# ML estimates for known or invented materials (not first-principles results)

| compound | space group | case | functional | remark | result |
|---|---|---|---|---|---|
| rhombohedral As$_{4}$PSe$_{4}$TaY$_{8}$ | R-3m, #166 | - | ML-r²SCAN+rVV10 | - | plasma frequency 3.0 eV |
| CrHfSe4 | C2/m | - | ML-r²SCAN+rVV10 | - | shear modulus 18 GPa |
| triclinic C$_{24}$H$_{22}$Br$_{2}$CoF$_{6}$O$_{2}$ | P-1, #2 | - | ML-HSE06 | - | predicted band gap 3.6 eV |
| orthorhombic SrHfO$_{3}$(010)/monoclinic Ga$_{2}$O$_{3}$(100) interface | - | - | ML-r²SCAN+rVV10 with HSE06 band edges | - | valence offset (film less substrate) 0.2 eV |
| orthorhombic ordered Li$_{0.5}$K$_{1.5}$O | Ibam, #72 | neutral O vacancy, O-rich | ML-r2SCAN | - | formation energy 5.1 eV |
| BaNiPt2 | R-3m | - | ML-r2SCAN | - | formation energy -0.5 eV/atom |
| interface between PtIn$_{2}$ and InGaAs$_{2}$(001) | - | - | ML-r2SCAN | - | interface energy 0.9 J/m² |
| hexagonal Bi$_{2}$Cs$_{3}$O$_{12}$V$_{3}$ | P6$_{3}$, #173 | - | ML-r2SCAN | - | formation energy -2.2 eV/atom |
| tetragonal FeNiTi | I4mm, #107 | - | ML-r2SCAN | - | formation energy -0.2 eV/atom |
| monoclinic Er$_{2}$K$_{3}$RhS$_{6}$ | C2/m, #12 | (20-1) surface, from the bulk band edges | ML-r2SCAN | 4f levels left out | ionization potential 3.9 eV |
| tetragonal AuGa$_{3}$In$_{2}$Ni$_{6}$ | P4/mmm, #123 | - | ML-r2SCAN | - | formation energy -0.2 eV/atom |
| ML PdSe$_{2}$ supported on RuO$_{2}$(110) | - | - | ML-r²SCAN+rVV10 with HSE06 band edges | this method failed a lab check | electron barrier 1.3 eV |
| amorphous Al73P20Ge7 oxide | - | - | ML-r²SCAN+rVV10 | a learned potential made the glass | Young's modulus 118 GPa |
| orthorhombic CaHf$_{3}$Mo$_{2}$O$_{9}$ | Pnma, #62 | - | ML-HSE06 | - | predicted band gap 2.0 eV |
| orthorhombic FeO$_{21}$S$_{6}$Sr$_{3}$Y | Pnma, #62 | (010) surface | ML-r²SCAN+rVV10 | - | ionization potential 5.3 eV |
| crystalline ZnTiN$_{2}$ gate on a-HfSiO$_{4}$, with 4.5 O/nm² at the interface | - | - | ML-r2SCAN | a learned potential made the glass; this method failed a lab check | effective work function 4.9 eV |
| monoclinic LaThH$_{6}$CNF$_{5}$ | C2/m, #12 | - | ML-r²SCAN+rVV10 | - | predicted band gap 5.0 eV |
| hexagonal BPd$_{6}$Si$_{2}$ | P-62m, #189 | (10-10) surface | ML-r2SCAN | - | work function 4.8 eV |
| Cu alloyed with In (T = 900 K) | - | - | ML-r2SCAN | - | free energy of segregation to grain boundaries -0.5 eV |
| hexagonal titanium | P6$_{3}$/mmc, #194 | single magnesium impurity atom | ML-r2SCAN | - | heat of solution from its element 0.6 eV |
| non-crystalline In$_{0.68}$Ba$_{0.32}$O$_{1.34}$ | - | - | ML-r²SCAN+rVV10 | a learned potential made the glass | density 6.3 g/cm³ |
| SnSbAsPd5 | I4/mcm | (101) surface | ML-r²SCAN+rVV10 | - | work function 4.7 eV |
| monoclinic Cs$_{3}$La$_{2}$O$_{6}$Y | C2/m, #12 | - | ML-HSE06 | - | electronic permittivity 3.6 |
| CuPd(110)/B-terminated MoB$_{2}$(0001) (rhombohedral MoB$_{2}$ structure) interface | - | - | ML-r²SCAN+rVV10 | this method failed a lab check | work of separation 3.6 J/m² |
| interface of LaAl$_{x}$Sc$_{1-x}$O$_{3}$ (x = 0.5) with BaSnO$_{3}$, strained to SrSnO$_{3}$ (001) | - | - | an ML model of a dielectric-dependent hybrid + SOC | this method failed a lab check | electron barrier from the first layer into the second -3.4 eV |
| Hf3Rh2Sn3 | P-62m | - | ML-r2SCAN | - | shear modulus 58 GPa |
| non-crystalline In$_{0.7}$Ta$_{0.3}$O$_{1.8}$ | - | - | ML-r²SCAN+rVV10 | a learned potential made the glass | density 7.4 g/cm³ |
| orthorhombic BaCr$_{4}$La$_{4}$O$_{15}$Sn | Cmmm, #65 | - | ML-r²SCAN+U | - | electron effective mass 2.0 m_e |
| orthorhombic ordered Cs$_{0.5}$K$_{0.5}$P | P2$_{1}$2$_{1}$2$_{1}$, #19 | K hopping between interstitial positions, ion charge: 3, path: the easiest | ML-HSE06 on a learned potential's paths | - | migration barrier 0.2 eV |
| amorphous Sn44Zn32In15Ge9 oxide | - | - | ML-r2SCAN | a learned potential made the glass | static dielectric constant 14 |
| tetragonal SnO$_{2}$(100)/monoclinic Sr$_{2}$B$_{2}$O$_{5}$(001) interface | - | - | ML-r²SCAN+rVV10 with HSE06 band edges | - | valence offset (film less substrate) -0.3 eV |
| La4SiO2 | R-3m | (10-14) surface | ML-r2SCAN | - | work function 2.6 eV |